Surrogate-model predictions

At the ML-HSE06 level, Mg on Si's site next to O on C's site in 3C-SiC [F-43m] shows a binding energy (positive if they attract) (Mg_Si(-1) + O_C(+2) → Mg_Si–O_C(+1)) of 2.73 eV.